# A fitted model's guesses for real and hypothetical materials (not simulated directly)

LiAuSe (Cmcm)
functional: ML-r²SCAN shifted to the HSE06 gap
refractive index at 589 nm (along c): 2.73

Sc2Nb3Ca3 (Pmmm)
functional: ML-r²SCAN
reflectance (650 nm): 59.0 %

YTb3S6 (P21/m), T/K = 300
functional: ML-r²SCAN
four phonon percent of heat carrying phonons scattering: 4.34

Sr2Ag4Zn3Sn (P-62m)
functional: ML-r²SCAN
reflectance (450 nm): 69.8 %